Surrogate-model predictions

Crystal  Symmetry  Case  Functional  Remark  Result
HfZrO4  Pc  Cd on Zr's site next to interstitial Mn, an ordered alloy  estimated hybrid DFT (HSE06)  shallow levels aren't counted  (-1/0) CTL above the VBM 3.26 eV
hafnium oxide HfO₂  Pca2₁, no. 29  Nb–Si complex (NbHf–SiO)  estimated hybrid DFT (HSE06)  shallow levels aren't counted  (+1/+3) CTL above the VBM 2.78 eV
gallium arsenide GaAs  -  B–Cl complex (BGa–ClAs)  surrogate hybrid DFT (HSE06)  shallow levels aren't counted  (0/+2) CTL above the VBM 0.87 eV
low quartz (SiO₂)  -  Ga–P complex (GaSi–PO)  ML-hybrid DFT (HSE06)  -  binding energy of the complex for neutral defects (positive if bound) 3.59 eV
zinc oxide ZnO  -  Fe interstitial migration, 1+ charge state  ML-DFT (r2SCAN)  -  migration barrier 0.47 eV
orthorhombic Si₂N₂O  -  Zn interstitial migration, 1+ charge state  ML-DFT (r2SCAN)  -  migration barrier 0.51 eV
aluminum arsenide AlAs  -  Cu–I complex (CuAl–IAs)  ML-predicted hybrid DFT (HSE06)  -  binding energy of the complex for Fermi energy at the valence band edge (positive if bound) 0.87 eV
molybdenite (MoS₂)  P6₃/mmc, no. 194  Cl–Cu complex (Cl_S–Cuᵢ)  ML-hybrid DFT (HSE06)  -  binding energy of the complex for Cl_S[+1] + Cuᵢ[+1] ⇌ (Cl_S–Cuᵢ)[+2] (positive if bound) -0.35 eV
BN  F-43m  Ga on B's site next to a vacancy of N  estimated hybrid DFT (HSE06)  -  binding energy of the complex for Ga_B[0] + V_N[+1] ⇌ (Ga_B–V_N)[+1] (positive if bound) 2.04 eV
corundum (Al₂O₃)  -  B–Ti complex (BAl–TiAl)  ML-predicted hybrid DFT (HSE06)  shallow levels aren't counted  (-3/-2) CTL below the CBM 0.45 eV
wurtzite AlN  P63mc  S on N's site next to Sn on Al's site  ML-predicted hybrid DFT (HSE06)  -  binding energy of the complex for Fermi energy at the conduction band edge (positive if bound) 1 eV
Ge  -  Te–Cu complex (Te_Ge–Cuᵢ)  ML-predicted hybrid DFT (HSE06)  shallow levels aren't counted  (+1/+3) CTL above the VBM 0.46 eV
m-ZrO₂  -  Al–Cl complex (Al_Zr–Clᵢ)  surrogate hybrid DFT (HSE06)  -  binding energy of the complex for Al_Zr[-1] + Clᵢ[0] ⇌ (Al_Zr–Clᵢ)[-1] (positive if bound) 0.9 eV
4H-SiC  P6₃mc, no. 186  As–Te complex (AsSi–TeSi)  ML-predicted hybrid DFT (HSE06)  -  binding energy of the complex for As_Si[+1] + Te_Si[0] + e⁻ ⇌ (As_Si–Te_Si)[0] (positive if bound) 0.21 eV
2H-WS₂  -  Mg–Mo complex (MgW–MoW)  ML-estimated hybrid DFT (HSE06)  -  binding energy of the complex for Mg_W[0] + Mo_W[0] ⇌ (Mg_W–Mo_W)[0] (positive if bound) 0.07 eV
Si  -  O–Cl complex (O_Si–Clᵢ)  estimated hybrid DFT (HSE06)  -  binding energy of the complex for Fermi energy at the conduction band edge (positive if bound) 2.63 eV